Calculated results with some random noise added

Q: What does approximate HSE06 hybrid DFT give for a nearest-neighbor Hᵢ–V_{Hf} pair in monoclinic hafnium dioxide (P2₁/c) (remark: the host may rearrange around v_Hf–H_i(+1); the host may rearrange around v_Hf(0))?
A: The pair binding energy (V_{Hf}⁰ + Hᵢ⁺¹ ⇌ (V_{Hf}–Hᵢ)⁺¹, energy cost of separating the pair) is 0.72 eV.